Neural-network predictions:

orthorhombic Sm3ReO7 [Amm2], at 300 K by ML-DFT (r2SCAN) -> isotopically pure lattice thermal conductivity 2.7 W/(m K)
tetragonal AuZn12 [I4/mmm] by ML-DFT (r2SCAN) -> plasma frequency 6.8 eV
(ZrO2)0.524(Al2O3)0.22(HfO2)0.256 glass by ML-r2SCAN with HSE06's shift (remark: a learned potential made the glass; this method failed a lab check) -> predicted Tauc gap 5.3 eV
cubic Mo3Pd20P6 [Fm-3m] by ML-DFT (r2SCAN) -> formation energy -0.4 eV per atom
cubic PbS(100)/tetragonal Ba2CaWO6(001) interface by ML-r2SCAN+rVV10 with HSE06 band edges -> valence offset (film less substrate) 2.9 eV
orthorhombic GeSi2 [Imma], Li in an interstitial position, in the growth that favours it most by ML-r2SCAN with HSE06 band edges (remark: further charges may be stable) -> formation energy with Fermi level in mid gap 0.4 eV
CaGe2O4 [Pmmn] by ML-r2SCAN+U -> hole mass 1.8 m_e
monoclinic Hg2Ge2N3P [C2], Al-on-Ge substitution by an ML model of the study of a defect (r2SCAN, against HSE06's band edges) (remark: further charges may be stable) -> defect's formation energy in mid-gap, under the growth that favours it 1.4 eV
YAl0.25In0.75O3/CaSnO3 (substrate: BaHf0.25Ti0.75O3(001)) by an ML model of a dielectric-dependent hybrid+SOC (remark: this method failed a lab check) -> hole barrier from the first layer into the second 0.8 eV
monoclinic Cr2Ge3O12(110) slab [C2/c], from the bulk band edges by ML-hybrid DFT (HSE06) -> ionization potential 9.5 eV
orthorhombic CeScS3 [Pnma] by ML-GW (G₀W₀@r2SCAN) -> predicted band gap 1.7 eV
PbTiO3/LaScO3 (substrate: KTaO3(001)) by an ML model of a dielectric-dependent hybrid+SOC (remark: this method failed a lab check) -> electron barrier from the first layer into the second 2.8 eV
orthorhombic K5Rb10Lu3O12 [Pnma], temperature: 300 by ML-DFT (r2SCAN) -> mean lattice thermal conductivity with one isotope of each element at 300 K by the Boltzmann equation in r2SCAN 0.7 W/(m K)
tetragonal MgHg3Te4 [I-42m], Cr-on-Mg substitution, in the growth that favours it most by ML-r2SCAN+rVV10 with HSE06 band edges (remark: further charges may be stable) -> formation energy with Fermi level in mid gap 0.8 eV
cubic Li2S(111)/tetragonal CaZnF4(001) interface by ML-r2SCAN+rVV10 with HSE06 band edges -> valence offset (film less substrate) 4.5 eV
hexagonal Sc2Al3 [P-62c] by ML-r2SCAN+rVV10 -> formation energy -0.5 eV per atom
triclinic ZnHPO4·H2O [P-1] by ML-r2SCAN+rVV10 -> mean electron effective mass 0.5 electron masses
cubic LiBa2ReO6 [Fm-3m], neutral Li-site vacancy, Li-rich by ML-DFT (r2SCAN) -> formation energy 5.0 eV
orthorhombic Cu5AgAu2 [Pbam] by ML-DFT (r2SCAN) -> plasma frequency 7.5 eV
orthorhombic Ba2ZnO3(101) slab [Pnma], from the bulk band edges by ML-DFT (r2SCAN) -> ionization potential 3.2 eV
cubic Al(100)/rhombohedral RbLaSe2(10-11) junction by ML-r2SCAN+rVV10 (remark: this method failed a lab check) -> work of separation 0.5 J/m²
HfRe/a-Al2O3 gate stack by ML-DFT (r2SCAN) (remark: a learned potential made the glass; this method failed a lab check) -> effective work function 3.7 eV
tetragonal Sr2CaCr2O6 [I4/mmm], at 300 K by ML-r2SCAN+U -> isotopically pure lattice thermal conductivity 6 W/(m K)
orthorhombic SrCl2 (strontium chloride) [Pnma], (120)-oriented surface, from the bulk band edges by ML-hybrid DFT (HSE06) -> ionization potential 8.3 eV
MnRhTiS4 [Cm] by ML-DFT (r2SCAN) -> plasma frequency 1.6 eV
MgAl2Se4 (2L) by ML-r2SCAN+rVV10 (remark: this method failed a lab check) -> work of separation 0.23 J/m²
tetragonal ZnAl2Te4(100)/cubic TlCl(110) junction by ML-r2SCAN+rVV10 (remark: this method failed a lab check) -> work of separation 0.2 J/m²
CaNbTh2Se5 [C2] by ML-r2SCAN+rVV10 -> predicted band gap 0.0 eV
orthorhombic SrRu2O4 [Cmm2], H in an interstitial position by an ML model of the study of a defect (r2SCAN, against HSE06's band edges) (remark: further charges may be stable) -> defect's formation energy in mid-gap, under the growth that favours it 1.0 eV
monolayer InSe on Os(10-10) by ML-r2SCAN+rVV10 -> unrelaxed work of separation 3.6 J/m²
tetragonal Th5PSe4(001) slab [I4/mmm] by ML-RPBE -> adsorption energy of O by RPBE -1.5 eV
amorphous SiO2/HfO2 with an oxide layer of 75% Y and 25% Nb by ML-DFT (r2SCAN) (remark: a learned potential made the glass; this method failed a lab check; the HfO2 is largely crystalline) -> threshold shift -0.28 V